Surrogate-model predictions for real and hypothetical materials (not calculations).

[ML-r²SCAN] Li2Br2 in P-62m: modulus of rigidity = 13.4 GPa
[ML-TASK] Li9Rh10Te19 in R3: predicted band gap = 0.03 eV
[ML-HSE] (011)-oriented Ba3CaGeN4 surface in P21/c, from the bulk band edges: ionization energy = 2.32 eV
[ML-r2SCAN+rVV10] (20-1)-oriented Hg2Cd2GeS6 surface in Cc: ionization energy = 6.08 eV
[ML-r2SCAN+rVV10] FeP4 in P21/c: mh* = 1.33 m_e
[ML-r2SCAN+rVV10] ZnBe4Te5 in I-4: formation enthalpy = -0.47 eV/atom
[ML-r²SCAN] RbDyS2 in R-3m (remark: without LO-TO splitting): highest optical phonon frequency at Γ = 276 cm-1
[ML-GGA-PBEsol] La5Al4In6Mo3 in I-4m2: modulus of rigidity = 35.7 GPa